ML-r²SCAN with HSE06's shift gives a-Si0.48Ba0.38Zr0.14O1.3N0.21 (remark: a learned potential made the glass; this method failed a lab check) a predicted Tauc gap of 4.57 eV.
ML-r²SCAN gives the (112) surface of NbPd6Zn (P4/mmm) a work function of 4.83 eV.
ML-r²SCAN+rVV10 gives WC (10-10) covered by MgAu (100) (remark: this method failed a lab check) a work of separation of 2.76 J/m².
ML-HSE06 on a learned potential's paths predicts that S migration by the interstitial mechanism in Mg8TeS7 (F-43m) (path: the easiest) has a migration barrier of 0.68 eV.
ML-r²SCAN+rVV10 gives the BiPo2Br4 (101) surface (P-1, No. 2) (from the bulk band edges) an ionization energy of 6.44 eV.
ML-r²SCAN and r²SCAN+rVV10 predicts that Bi2S3 (Pm-3m, No. 221) has an electronic permittivity of 14.2.
ML-HSE06 gives ScGa3N4 (Pmn21, No. 31) a predicted band gap of 3.70 eV.
ML-r²SCAN+rVV10 gives a-SnO2-MgO (molar ratio 92:8) (remark: a learned potential made the glass) a formation energy of -1.80 eV/atom.